Machine-learning estimates, not calculations

Compound, Method, Remark, Work of separation [J/m²]
tetragonal TaRu (101)/orthorhombic Hf₃AlN (001), ML-estimated r2SCAN+rVV10, -, 4
orthorhombic FeB (110)/rhombohedral SrCN₂ (11-20), ML-estimated r2SCAN+rVV10, this method failed a lab check: work of separation, 0.8